MnMg in Pm3̄m, (110) slab by an ML model of the study of adsorption in HSE06 (starting from r2SCAN's structures) → HSE06-calculated sulfur adsorption energy ΔE_S -2.29 eV